## Na2MgZrS4 (P2/m, monoclinic)
ML-r2SCAN+rVV10 results
electron effective mass along [001]: 1.3 mₑ

## RhI2Cl (Fddd, orthorhombic)
ML-r2SCAN+rVV10 results
electron effective mass along [001]: 1.4 mₑ

## C4H11NO4 (Pca2_1, orthorhombic)
ML-r2SCAN+rVV10 results
electron effective mass along [001]: 5 mₑ

## Cs2MnS2 (Ibam, orthorhombic)
ML-r2SCAN+rVV10 results
electron effective mass along [001]: 0.5 mₑ